| Formula | Symmetry | Method | Absorption of a small sphere in water (400 to 700 nm) [μm²/μm³] |
|---|---|---|---|
| NbTa10Si6NO2 | P63/mcm, No. 193 | ML-r2SCAN meta-GGA | 13.3 |